Crystal; Method; Gibbs free energy of grain boundary segregation [eV]
Au in Ti at 600 K; ML-DFT (r2SCAN); -0.34
Pt with C in solid solution (500 K); ML-DFT (r2SCAN); -0.37
Ag with Cl in solid solution (400 K); ML-DFT (r2SCAN); -0.54
Co in Ti at 550 K; ML-DFT (r2SCAN); -0.66
Ni with Ge in solid solution (900 K); ML-DFT (r2SCAN); -0.36
Pb in Pt at 550 K; ML-DFT (r2SCAN); -0.59
Ni with Mg in solid solution (500 K); ML-DFT (r2SCAN); -0.58
Ni with Os in solid solution (900 K); ML-DFT (r2SCAN); -0.15
Ni with La in solid solution (400 K); ML-DFT (r2SCAN); -2.19
Al with Cd in solid solution (550 K); ML-DFT (r2SCAN); -0.38
Co with Ge in solid solution (500 K); ML-DFT (r2SCAN); -0.33
W with Re in solid solution (600 K); ML-DFT (r2SCAN); -0.57
Ag with Y in solid solution (500 K); ML-DFT (r2SCAN); -0.43
Y in Cu at 650 K; ML-DFT (r2SCAN); -1.43
Ni with Ca in solid solution (850 K); ML-DFT (r2SCAN); -1.59
Ru with Se in solid solution (450 K); ML-DFT (r2SCAN); -1.26